Values estimated by a neural network for possibly hypothetical materials

InGaP (In fraction 0.25)/Si interface (substrate: GaAs(110)) by ML-HSE06+SOC (remark: this method failed a lab check) -> band offset CBM(second layer) − CBM(first layer) -0.60 eV
Al0.25Ga0.75N/Mg0.375Zn0.625O on AlN(0001) by ML-HSE06+SOC (remark: this method failed a lab check) -> band offset CBM(second layer) − CBM(first layer) -0.21 eV
Al0.0625Ga0.9375As/In0.25Ga0.75As on GaAs(110) by ML-HSE06+SOC (remark: this method failed a lab check) -> band offset CBM(second layer) − CBM(first layer) -0.22 eV
AlAs/AlGaAs (Al fraction 0.25) interface (substrate: InAs0.25P0.75(001)) by ML-HSE06+SOC (remark: this method failed a lab check) -> band offset CBM(second layer) − CBM(first layer) -0.20 eV
InAs/In0.375Al0.125Ga0.5As interface (substrate: GaSb(001)) by ML-HSE06+SOC (remark: this method failed a lab check) -> band offset CBM(second layer) − CBM(first layer) 0.23 eV
AlAsP (P fraction 0.0625)/InAlAs (In fraction 0.5625) interface (substrate: GaAs(001)) by ML-HSE06+SOC (remark: this method failed a lab check) -> band offset CBM(second layer) − CBM(first layer) -0.08 eV
ZnSe/Zn0.125Mg0.875S on CdTe(001) by ML-HSE06+SOC (remark: this method failed a lab check) -> band offset CBM(second layer) − CBM(first layer) 0.75 eV
Ge/Hg0.25Zn0.375Mg0.375S interface (substrate: GaAs0.9375Sb0.0625(001)) by ML-HSE06+SOC (remark: this method failed a lab check) -> band offset CBM(second layer) − CBM(first layer) -0.18 eV
Al0.4375Ga0.5625As0.75P0.25/InAlP (In fraction 0.75) interface (substrate: GaAs(001)) by ML-HSE06+SOC (remark: this method failed a lab check) -> band offset CBM(second layer) − CBM(first layer) -0.09 eV
AlSb/Al0.4375Ga0.5625As0.0625Sb0.9375 on InAs0.625P0.375(001) by ML-HSE06+SOC (remark: this method failed a lab check) -> band offset CBM(second layer) − CBM(first layer) 0.04 eV
InAlP (In fraction 0.6875)/AlAsSb (Sb fraction 0.625) interface (substrate: GaSb(001)) by ML-HSE06+SOC (remark: this method failed a lab check) -> band offset CBM(second layer) − CBM(first layer) 0.38 eV
In0.3125Ga0.6875As0.125Sb0.875/Al0.0625Ga0.9375As0.0625Sb0.9375 interface (substrate: MgSe(110)) by ML-HSE06+SOC (remark: this method failed a lab check) -> band offset CBM(second layer) − CBM(first layer) 0.20 eV
Hg0.0625Zn0.625Cd0.3125S/ZnS interface (substrate: Zn0.4375Mg0.5625S(110)) by ML-HSE06+SOC (remark: this method failed a lab check) -> band offset CBM(second layer) − CBM(first layer) 0.45 eV
InAlN (In fraction 0.3125)/AlN interface (substrate: GaN(0001)) by ML-HSE06+SOC (remark: this method failed a lab check) -> band offset CBM(second layer) − CBM(first layer) 1.57 eV
In0.5625Al0.25Ga0.1875As/GaSb interface (substrate: InP(001)) by ML-HSE06+SOC (remark: this method failed a lab check) -> band offset CBM(second layer) − CBM(first layer) 0.66 eV
ZnTe/In0.875Al0.125P on AlSb(110) by ML-HSE06+SOC (remark: this method failed a lab check) -> band offset CBM(second layer) − CBM(first layer) -1.16 eV
In0.0625Al0.25Ga0.6875As/AlAsP (P fraction 0.6875) interface (substrate: AlSb(110)) by ML-HSE06+SOC (remark: this method failed a lab check) -> band offset CBM(second layer) − CBM(first layer) 0.28 eV
CdSe/In0.1875Al0.625Ga0.1875P interface (substrate: Zn0.125Cd0.875Se(001)) by ML-HSE06+SOC (remark: this method failed a lab check) -> band offset CBM(second layer) − CBM(first layer) 0.51 eV
Al0.625Ga0.375Sb/In0.0625Ga0.9375Sb on GaSb(110) by ML-HSE06+SOC (remark: this method failed a lab check) -> band offset CBM(second layer) − CBM(first layer) -0.46 eV
InAlAs (In fraction 0.125)/ZnSTe (Te fraction 0.375) interface (substrate: GaAs(001)) by ML-HSE06+SOC (remark: this method failed a lab check) -> band offset CBM(second layer) − CBM(first layer) 0.01 eV
InAlSb (In fraction 0.0625)/In0.1875Al0.3125Ga0.5As interface (substrate: GaSb(110)) by ML-HSE06+SOC (remark: this method failed a lab check) -> band offset CBM(second layer) − CBM(first layer) -1.10 eV
GaP/Al0.6875Ga0.3125As0.25Sb0.75 interface (substrate: GaSb(001)) by ML-HSE06+SOC (remark: this method failed a lab check) -> band offset CBM(second layer) − CBM(first layer) 0.98 eV
SiGe (Ge fraction 0.9375)/GaAsP (P fraction 0.375) interface (substrate: In0.625Al0.375As(001)) by ML-HSE06+SOC (remark: this method failed a lab check) -> band offset CBM(second layer) − CBM(first layer) 0.26 eV
In0.625Al0.1875Ga0.1875As/Al0.5625Ga0.4375As0.125Sb0.875 interface (substrate: In0.125Al0.875Sb(001)) by ML-HSE06+SOC (remark: this method failed a lab check) -> band offset CBM(second layer) − CBM(first layer) 1.02 eV
AlGaSb (Al fraction 0.1875)/In0.75Ga0.25As0.75Sb0.25 interface (substrate: GaSb(110)) by ML-HSE06+SOC (remark: this method failed a lab check) -> band offset CBM(second layer) − CBM(first layer) -0.99 eV
GaAs0.8125P0.1875/Ge on GaP(110) by ML-HSE06+SOC (remark: this method failed a lab check) -> band offset CBM(second layer) − CBM(first layer) -0.31 eV
CdSTe (Te fraction 0.9375)/HgMgTe (Hg fraction 0.375) interface (substrate: GaSb(001)) by ML-HSE06+SOC (remark: this method failed a lab check) -> band offset CBM(second layer) − CBM(first layer) 0.11 eV
InGaAs (In fraction 0.875)/InGaP (In fraction 0.9375) interface (substrate: InP(001)) by ML-HSE06+SOC (remark: this method failed a lab check) -> band offset CBM(second layer) − CBM(first layer) 0.46 eV
HgMgSe (Hg fraction 0.625)/In0.0625Ga0.9375As0.0625Sb0.9375 interface (substrate: GaSb(110)) by ML-HSE06+SOC (remark: this method failed a lab check) -> band offset CBM(second layer) − CBM(first layer) 0.76 eV
InAs/AlP interface (substrate: GaSb(001)) by ML-HSE06+SOC (remark: this method failed a lab check) -> band offset CBM(second layer) − CBM(first layer) 0.48 eV
Al0.25Ga0.75As0.8125Sb0.1875/Al0.375Ga0.625As0.1875Sb0.8125 on GaAs(001) by ML-HSE06+SOC (remark: this method failed a lab check) -> band offset CBM(second layer) − CBM(first layer) -0.02 eV
GeSn (Sn fraction 0.125)/SiGe (Ge fraction 0.03125) interface (substrate: GaAs(110)) by ML-HSE06+SOC (remark: this method failed a lab check) -> band offset CBM(second layer) − CBM(first layer) -0.24 eV